# Estimates from a network trained on simulations (not first-principles results)

Formula; Space group; System; Method; Remark; Result
BaTiO3/NaSbO3 heterostructure, pseudomorphic on KTaO3(001); -; -; an ML model of a dielectric-dependent hybrid+SOC; this method failed a lab check; hole barrier from the first layer into the second 0.84 eV
amorphous Co0.62Hf0.16P0.16Ge0.06; -; -; ML-DFT-r2SCAN; a learned potential made the glass; formation energy -0.31 eV/atom
Ga5In2MgP9Sn; C222_1; -; ML-r2SCANh; -; static permittivity 11.2
Be3O12SSi3Sr4; P-43n; -; ML-DFT-r2SCAN; -; mean electron mass 0.48 m_e
Ba0.5Pb0.5Hf0.75Ti0.25O3/YGaO3 heterostructure, pseudomorphic on NdGaO3(001); -; -; an ML model of a dielectric-dependent hybrid+SOC; this method failed a lab check; electron barrier from the first layer into the second 1.63 eV
Cs3K3PbS4; Pmn21; -; ML-r2SCAN+rVV10; -; hole mass 4.5 m_e
Cs2F9Nb3; C2/m; (001) slab; ML-DFT-r2SCAN; -; ionization energy 3.56 eV
ClCrSe; P3m1; neutral Cl vacancy, under chlorine-rich conditions; ML-r2SCAN+rVV10; -; defect formation energy 3.52 eV
amorphous Sn0.55In0.23Al0.22O1.78; -; -; ML-r2SCAN+rVV10; a learned potential made the glass; Young's modulus 131 GPa
Mg2Pd9Ta8V7; R-3m; -; ML-DFT-r2SCAN; without LO-TO splitting; top optical phonon 312 cm-1
amorphous Zr87Ba13 oxide; -; -; ML-r2SCAN+rVV10; a learned potential made the glass; density 5.42 g/cm³
monolayer GaTe on NiAl(110); -; -; ML-r2SCAN+rVV10; -; unrelaxed work of separation 0.54 J/m²
Si0.5625Sn0.4375/Si0.09375Ge0.90625 on Ge(110); -; -; ML-HSE06+SOC; this method failed a lab check; hole barrier from the first layer into the second 0.05 eV
Bi4Li3S12; P1; -; ML-DFT-HSE06; -; electronic permittivity 7.87
Cu2GeO3SeZn; Cm; Zn_Cu + Cu_Zn antisite pair, charge: 0; ML-DFT-r2SCAN; -; energy to exchange two nearby atoms 0.29 eV
amorphous Zn72La28 oxide; -; -; ML-r2SCAN+rVV10; a learned potential made the glass; formation energy -2.21 eV/atom
R3c ZnSnO3(11-20) on I4/mmm SrO2(001); -; -; ML-r2SCAN+rVV10 with HSE06 band edges; -; valence offset (film less substrate) -1.48 eV
amorphous Ti0.7Hf0.26Ge0.04Ox; -; -; ML-r2SCAN+rVV10; a learned potential made the glass; Young's modulus 128 GPa
AlGaN2(10-10)/LaGa2 interface; -; -; ML-DFT-r2SCAN; -; interface energy 1.16 J/m²
amorphous Ni0.73Mg0.15Si0.12; -; -; ML-DFT-r2SCAN; a learned potential made the glass; density 7.08 g/cm³
In2N16Se3Si6Zn6; P2_1/m; antisite N on the Se sublattice; ML-r2SCAN with HSE06 band edges; further charges may be stable; transition level above valence band (0/-1) 0.53 eV
As4CdIn4S; R3m; Te-for-As substitution, Δμ at the growth limit of lowest defect ΔHf; ML-r2SCAN+rVV10 with HSE06 band edges; further charges may be stable; formation energy with Fermi level in mid gap -0.17 eV
amorphous SiO2/HfO2 with a mixed-oxide dipole layer (75% Al, 25% Gd); -; -; ML-DFT-r2SCAN; "a learned potential made the glass; this method failed a lab check; the HfO2 is largely crystalline"; threshold shift -0.046 V
chromium(III) molybdate; C2/c; -; ML-r2SCAN+U; without LO-TO splitting; top optical phonon 1001 cm-1